Machine-learning estimates for materials that may not exist:

We ran ML-r²SCAN on Li₃YCu₈ (space group #160) and found that its total solar absorptance of an opaque surface is 27.2 %.